At the ML-r²SCAN+rVV10 level, Fdd2 Ba3P4(110) on R-3m CuGaO2(01-12) (remark: this method failed a lab check) shows a work of separation of 0.8 J/m².
According to ML-DFT-r2SCAN, FeGa2Zn2LaB3 [P-3m1, trigonal] has a resistivity at 300 K of 36 μΩ cm.